Estimated by a model fitted to DFT

ML-predicted r²SCAN+rVV10 gives the W<sub>2</sub>C(101)/TaSe<sub>3</sub>(10-1) interface a work of separation of 1.82 J/m².

ML-predicted r²SCAN+rVV10 gives P4/mmm TiAl(101) on R-3c GaF3(0001) (remark: this method failed a lab check: work of separation) a work of separation of 2.48 J/m².

ML-predicted r²SCAN+rVV10 predicts that Pnma CoB(001) on Pm-3n Mo3Ge(110) has a work of separation of 4.78 J/m².

ML-predicted r²SCAN+rVV10 predicts that the Ru(10-11)/TaB<sub>2</sub>(10-11) interface has a work of separation of 4.62 J/m².

ML-predicted r²SCAN+rVV10 gives the ThIr<sub>5</sub>(10-10)/Ti<sub>6</sub>O(0001) interface a work of separation of 5.97 J/m².

ML-predicted r²SCAN+rVV10 predicts that the Ni<sub>3</sub>S<sub>2</sub>(10-11)/YSF(10-10) interface (remark: this method failed a lab check: work of separation) has a work of separation of 0.55 J/m².

ML-predicted r²SCAN+rVV10 gives the SrTa<sub>2</sub>O<sub>6</sub>(100)/SrNb<sub>2</sub>O<sub>6</sub>(010) interface a work of separation of 1.89 J/m².

ML-predicted r²SCAN+rVV10 gives Fm-3m Co2FeSi(111) on 4H SiC(10-10) (remark: this method failed a lab check: work of separation) a work of separation of 4 J/m².

ML-predicted r²SCAN+rVV10 predicts that a film of V(110) on CaTiO<sub>3</sub>(100) (orthorhombic perovskite structure) (remark: this method failed a lab check: a work of adhesion's change between two substrates) has a work of separation of 2.47 J/m².

ML-predicted r²SCAN+rVV10 gives Fd-3m LaPt2(111) on Fm-3m Rb2O(111) (remark: this method failed a lab check: work of separation) a work of separation of 1.39 J/m².

ML-predicted r²SCAN+rVV10 gives the Co<sub>2</sub>FeSi(100)/monoclinic Al<sub>2</sub>O<sub>3</sub>(100) interface (remark: this method failed a lab check: work of separation) a work of separation of 1.09 J/m².

ML-predicted r²SCAN+rVV10 predicts that P63/mmc Cd(10-10) on Pm-3n V3Sn(110) has a work of separation of 2.87 J/m².

ML-predicted r²SCAN+rVV10 gives the YPt<sub>3</sub>(110)/KO(110) interface (remark: this method failed a lab check: work of separation) a work of separation of 1.18 J/m².

ML-predicted r²SCAN+rVV10 gives the ThRh<sub>3</sub>(100)/RbDyO<sub>2</sub>(0001) interface (remark: this method failed a lab check: work of separation) a work of separation of 0.48 J/m².

ML-predicted r²SCAN+rVV10 gives the InGaSb<sub>2</sub>(100) [zincblende (110)]/Na<sub>3</sub>OCl(100) interface a work of separation of 0.93 J/m².

ML-predicted r²SCAN+rVV10 predicts that the Hf<sub>5</sub>Ge<sub>3</sub>(10-10)/KCl(110) interface (remark: this method failed a lab check: work of separation) has a work of separation of 0.6 J/m².

ML-predicted r²SCAN+rVV10 predicts that Tl(0001) on Li3PO4(110) (lithiophosphate structure) (remark: this method failed a lab check: a work of adhesion's change between two substrates) has a work of separation of 0.34 J/m².

ML-predicted r²SCAN+rVV10 predicts that I41/amd Mo2N(101) on P6/mmm TaB2(10-11) has a work of separation of 3.91 J/m².

ML-predicted r²SCAN+rVV10 predicts that a film of La(111) on RuB<sub>2</sub>(110) (ruthenium diboride structure) (remark: this method has passed no lab check, and failed one on pairs that react) has a work of separation of 3.06 J/m².

ML-predicted r²SCAN+rVV10 gives the YB<sub>2</sub>(10-10)/SrHg(110) interface a work of separation of 2.56 J/m².

ML-predicted r²SCAN+rVV10 predicts that C2/m NbAs2(001) on Pbcn Mo2C(010) has a work of separation of 4.05 J/m².

ML-predicted r²SCAN+rVV10 gives the ZrW<sub>2</sub>(110)/Nb<sub>3</sub>Ge(100) interface a work of separation of 5.09 J/m².

ML-predicted r²SCAN+rVV10 predicts that the Y<sub>2</sub>C<sub>3</sub>(100)/W<sub>2</sub>B(001) interface has a work of separation of 3.79 J/m².

ML-predicted r²SCAN+rVV10 gives the HfSe<sub>3</sub>(001)/tetragonal GeO<sub>2</sub>(100) interface a work of separation of 0.24 J/m².

ML-predicted r²SCAN+rVV10 predicts that the LaH<sub>2</sub>(111)/LiGa(111) interface has a work of separation of 0.91 J/m².

ML-predicted r²SCAN+rVV10 gives the TiC(100)/Ca(100) interface a work of separation of 1.69 J/m².

ML-predicted r²SCAN+rVV10 gives I41/amd TaBO4(110) on I41/amd NbBO4(110) a work of separation of 1.24 J/m².

ML-predicted r²SCAN+rVV10 predicts that Fmmm Rb2P3(001) on I4/mmm Bi2O2Se(101) has a work of separation of 0.5 J/m².

ML-predicted r²SCAN+rVV10 predicts that I-43d Cu15Si4(100) on Im-3m Cr(100) has a work of separation of 3.14 J/m².

ML-predicted r²SCAN+rVV10 predicts that the Ho(10-10)/Pt(111) interface has a work of separation of 5.13 J/m².

ML-predicted r²SCAN+rVV10 predicts that R-3m SrCN2(11-20) on I4/mmm Ba2HfS4(110) has a work of separation of 0.59 J/m².

ML-predicted r²SCAN+rVV10 gives the Zr<sub>3</sub>AlN(001)/CaSnF<sub>6</sub>(01-12) interface (remark: this method failed a lab check: work of separation) a work of separation of 3.38 J/m².